Predictions of a model fitted to DFT for possibly hypothetical materials (not simulated directly).

Calculations on YFeO3 in Pnma with ML-r2SCAN+U and HSE06 yield a total (electronic + ionic) dielectric constant of 23.9.
With an ML model of a dielectric-dependent hybrid + SOC, we obtain for the Ba0.5Pb0.5HfO3/Ba0.5Pb0.5SnO3 interface, pseudomorphic on PbHf0.25Sn0.75O3(001) (remark: this method failed a lab check) a VBM of Ba0.5Pb0.5HfO3 relative to Ba0.5Pb0.5SnO3 of 0.58 eV.